Machine-learned estimates follow: all values approximate what the named method would give, and none is a calculation or measurement. Some random noise has been added.

Turning to Co on the C sublattice in the first coordination shell of Y substituting for C in C, the ML-HSE06 complex binding energy (sum of the two neutral formation energies minus that of the neutral pair) amounts to 2.78 eV.
Using ML-HSE06, we find that the defect-pair binding energy for an interstitial Au atom directly beside one Ge atom in place of a host In atom in InGaAs2 (remark: all defects neutral) is about 0.2 eV.
Within ML-HSE06, the binding energy (cost of moving the two defects far apart, all species neutral) for a defect pair in SiC (P63mc) with the C vacancy next to a single Au interstitial comes to 7.2 eV.
ML-HSE06 binding energy (separated minus paired, all defects neutral) for a complex of the F interstitial and an extra Mo atom between lattice sites at nearest-neighbour separation in SrTiO3: 3.5 eV.
For reference, the ML-HSE06 defect-pair binding energy (all species neutral, positive for attraction) for the nearest-neighbour pair of one N atom in place of a host O atom and the Zr interstitial in wurtzite ZnO is about 2.97 eV.
